Estimates, from a fitted model

Columns: ML-estimated static dielectric constant; ML-estimated enthalpy of formation ΔH_f [eV/atom]; ML-estimated atomic volume Ω [Å³]
Ag1 Cr1 La1 Mo1 O8 is 12.1 -2.13 14.10
Cu2 La1 O8 Sr2 Ta1 is 34.6 -2.70 12.86
Br4 Ir1 Rb1 is 5.6 -0.97 31.6
P2 Te3 is 87 0.04 27.5
Ba2 O21 Ta6 W2 is 59 -2.98 13.16
Br1 O4 Tm3 is 11.4 -3.72 16.13
S7 V2 Zn2 is 12.1 -0.82 20.0
Ni4 O9 Ta2 is 13.1 -2.11 10.49
Bi2 O9 Sb2 Sr1 is 28.9 -1.83 13.67
Ag1 K1 Mo1 O4 is 7.7 -1.73 16.77
C1 Ca1 O5 Ti1 is 49.4 -2.73 11.41
Na0.3Ag0.7BiI4O12 is 15.4 -0.49 15.81
Sr5Ta3.48Nb0.52O15 is 33.8 -3.31 13.38
Al2 Cl3 is 8.0 -1.40 26.0
Gd1 Nd1 O3 is 24.8 -3.76 14.96
Ni1 O4 Rb2 Ti1 is 8.9 -2.25 17.22